Properties predicted by machine learning for known or invented materials:

- Cs2NaAs3O9 [R3, No. 146], (11-23) facet: ML-r2SCAN surface energy 0.25 J/m2
- PdBi2–monolayer PdSe2 interface: ML-r2SCAN+rVV10 unrelaxed work of separation 0.44 J/m²
- β-Al0.25In0.25Ga1.5O3/β-AlIn0.25Ga0.75O3, pseudomorphic on β-Al0.75Ga1.25O3(010): an ML model of a dielectric-dependent hybrid with spin–orbit coupling (remark: this method failed a lab check) hole barrier from the first layer into the second 0.11 eV
- amorphous InO1.09N0.27/monolayer MoTe2 insulator-semiconductor interface: ML-r2SCAN with hybrid band edges (remark: a learned potential made the glass; this method failed a lab check) electron barrier -1.05 eV
- a-Si0.7Al0.25Sr0.05O1.825: ML-r2SCAN (remark: a learned potential made the glass) predicted gap with tail states 4.69 eV
- Ba6PdSb2 [P-62m, No. 189], (10-10) facet: ML-r2SCAN+rVV10 work function 2.19 eV
- K2H2S [R-3m, No. 166], at 300 K: ML-r2SCAN+rVV10 isotopically pure lattice thermal conductivity 2.44 W/(m K)
- Y5Ga9Cu3P4Pt3 [I4/mmm, No. 139]: ML-r2SCAN shear modulus 53 GPa
- CsFe3Te3 [P21/m, No. 11], (1 0 -1) facet: ML-r2SCAN work function 3.64 eV
- Cs2HgSiTe4 [C2/c, No. 15], (1 1 1) facet: ML-r2SCAN+rVV10 ionization energy 4.06 eV
- Ca3Ag3Zn [P2/m, No. 10]: ML-r2SCAN plasma frequency 4.06 eV
- Cs2Rb3Ca5Br5Cl10 [P4mm, No. 99]: ML-HSE06 predicted band gap 5.94 eV
- Fe(110) in contact with MgCO3(10−14): ML-r2SCAN+rVV10 (remark: this method failed a lab check) work of separation 0.67 J/m²
- a-As17Ga5Se28Te42Y8: ML-r2SCAN+D3 (remark: a learned potential made the glass) predicted gap without tail states 1.21 eV
- Ba2CeThAs4 [Imma, No. 74]: ML-r2SCAN predicted band gap 0.51 eV
- Y5Si3 on GaP(001): ML-r2SCAN interface energy -0.86 J/m²
- Y18AlGa2Te15 [Pmma, No. 51]: ML-r2SCAN+rVV10 predicted band gap 0.00 eV
- Y [Im-3m, No. 229], isolated Au impurity: ML-r2SCAN heat of solution from its element -1.23 eV
- a-Ta0.47Si0.42Al0.11OxNy (N/(N+O) = 0.2): an ML model of a learned potential density 4.96 g/cm³
- Nb4Al8Mo15 [P-62m, No. 189]: ML-r2SCAN energy of formation -0.16 eV/atom
- Ba2MoOs3 [I4132, No. 214]: ML-r2SCAN energy of formation 0.26 eV/atom
- Sc6Zn3Fe2Co4Cu3 [C2/m]: ML-r2SCAN energy of formation -0.20 eV/atom
- BaRaPa4S10 [I4/mcm, No. 140]: ML-r2SCAN+rVV10 energy of formation -2.10 eV/atom
- Cr3TiTe8 [R-3m, No. 166], (10-14) facet: ML-r2SCAN+rVV10 work function 5.22 eV
- YEr5Sn2Bi5 [Cmmm, No. 65]: ML-r2SCAN+rVV10 plasma frequency 2.88 eV
- Ru7Nb9O32 [I-4m2, No. 119]: ML-r2SCAN predicted band gap 0.00 eV
- HoSc3(BO3)4 [R32, No. 155]: ML-HSE06 energy of formation -3.21 eV/atom
- Ba2HgSeO6 [R-3], N on Se's site, in the growth that favours it most: ML-r2SCAN with HSE06 band edges (remark: further charges may be stable) formation energy with Fermi level in mid gap 4.91 eV
- monoclinic Cu2SnS3(010) on top of cubic InP(110): ML-r2SCAN+rVV10 with HSE06 band edges valence offset (film less substrate) 0.47 eV
- Cr4La2BN [P-3m1, No. 164]: ML-r2SCAN predicted band gap 0.00 eV
- Ca3Sc7Se2 [R-3m], (10-11) surface: ML-r2SCAN surface energy 0.79 J/m2
- Sr2MnGe2O7 melilite, (1 0 1) facet: ML-r2SCAN ionization energy 4.04 eV